Estimated by a model fitted to DFT

{"compound": "cuprite Cu₂O", "space_group": "#224", "system": "Sr interstitial migration, q = +2", "method": "surrogate DFT-HSE06", "migration barrier [eV]": 0.47}
{"compound": "anatase TiO₂", "system": "Cᵢ–Naᵢ pair", "method": "surrogate DFT-HSE06", "remark": "shallow levels aren't counted", "E(2+/+) - E_VBM [eV]": 3.31}
{"compound": "zircon-type ZrSiO₄", "space_group": "#141", "system": "vanadium interstitial migration, q = +2", "method": "ML-DFT-r2SCAN", "migration barrier [eV]": 0.98}
{"compound": "SiO2", "space_group": "P3221", "system": "S migration by the interstitial mechanism, α-quartz, charge +2", "method": "surrogate DFT-HSE06", "migration barrier [eV]": 0.97}
{"compound": "rhombohedral LaAlO₃", "system": "Zn_{Al}–Niᵢ pair", "method": "ML-predicted DFT-HSE06", "binding energy (Zn_{Al}[−] + Niᵢ[2+] ⇌ (Zn_{Al}–Niᵢ)[+], isolated defects minus complex) [eV]": 0.76}
{"compound": "4H-SiC", "system": "B_{C}–Fᵢ pair", "method": "ML-DFT-HSE06", "remark": "shallow levels aren't counted", "E(+/0) - E_VBM [eV]": 0.87}
{"compound": "zinc-blende GaSb", "space_group": "#216", "system": "S interstitial migration, q = -2", "method": "estimated DFT-r2SCAN", "migration barrier [eV]": 1.12}
{"compound": "c-BN", "system": "C_{B}–Mn_{B} pair", "method": "ML-predicted DFT-HSE06", "remark": "shallow levels aren't counted", "E(2+/+) - E_VBM [eV]": 1.03}
{"compound": "beta-Si₃N₄", "space_group": "#176", "system": "Zn_{Si}–Vac_{Si} pair", "method": "estimated DFT-HSE06", "remark": "shallow levels aren't counted", "E(3−/4−) - E_VBM [eV]": 2.57}
{"compound": "cubic InP", "space_group": "#216", "system": "B_{In}–Ga_{P} pair", "method": "ML-DFT-HSE06", "binding energy (Fermi level at the conduction band minimum, isolated defects minus complex) [eV]": 0.35}
{"compound": "C", "space_group": "Fd-3m", "system": "O on C's site next to interstitial Li", "method": "surrogate DFT-HSE06", "binding energy (O_{C}[−] + Liᵢ[+] ⇌ (O_{C}–Liᵢ)[0], isolated defects minus complex) [eV]": 4.07}
{"compound": "β-Ga₂O₃", "space_group": "#12", "system": "Sc interstitial migration, q = +3", "method": "ML-DFT-r2SCAN", "migration barrier [eV]": 0.77}